* Ga₂O₆Pm (P-31m): ML-DFT (r2SCAN) total density of states (TDOS) at EF 0.57 per eV per atom
* Ba₂NNb₄O₆ (I4/mmm): ML-DFT (r2SCAN) total density of states (TDOS) at EF 0.22 per eV per atom
* Pd₃TeV (Fm-3m): ML-DFT (r2SCAN) total density of states (TDOS) at EF 0.59 per eV per atom
* CeCo₃₅GaSn₂₄Y₁₁ (Cm): ML-DFT (r2SCAN) total density of states (TDOS) at EF 0.45 per eV per atom
* Pd7RhSe8 (P-4): ML-DFT (r2SCAN) total density of states (TDOS) at EF 0.27 per eV per atom
* Hf₆N₁₄Na₂Rh₃ (Pnnm): ML-DFT-PBEsol total density of states (TDOS) at EF 0.29 per eV per atom
* Y3Ni8Mg (R3m): ML-DFT (r2SCAN) total density of states (TDOS) at EF 0.6 per eV per atom
* ZrBe13 (Fm-3c): ML-DFT (r2SCAN) total density of states (TDOS) at EF 0.18 per eV per atom